| Compound | Functional | Density [g/cm³] |
|---|---|---|
| glassy Ge52Si11Sb12S25 | an ML model of a learned potential | 4.12 |